Machine-learning estimates, not calculations

crystal & functional & remark & work of separation [J m-2] \\
\hline
cubic Ni (110)/orthorhombic PrScO$_3$ (100) interface & ML-estimated r2SCAN+rVV10 & this method failed a lab check: work of separation & 1.92 \\
rhombohedral PdCoO$_2$ (0001)/orthorhombic CsS (010) interface & ML-estimated r2SCAN+rVV10 & this method failed a lab check: work of separation & 1.48 \\
hexagonal Ti (10$\bar{1}$1)/tetragonal Nb$_5$Te$_4$ (100) interface & ML-estimated r2SCAN+rVV10 & - & 1.87 \\
P63/m Nb3S4(10-10) on I-42m V3S(101) & ML-estimated r2SCAN+rVV10 & - & 2.08 \\
tetragonal Nb$_5$Se$_4$ (100)/cubic YNi$_2$ (110) interface & ML-estimated r2SCAN+rVV10 & - & 1.79 \\
monoclinic Ba$_2$ZnO$_3$ (010)/rhombohedral GeTe (11$\bar{2}$0) interface & ML-estimated r2SCAN+rVV10 & - & 0.51 \\
TaN (11$\bar{2}$0) (P$\bar{6}$2m)/rhombohedral RbErS$_2$ (10$\bar{1}$4) interface & ML-estimated r2SCAN+rVV10 & this method failed a lab check: work of separation & 0.66 \\
hexagonal Pd$_2$Si (10$\bar{1}$0)/cubic Pt (110) interface & ML-estimated r2SCAN+rVV10 & - & 3.96 \\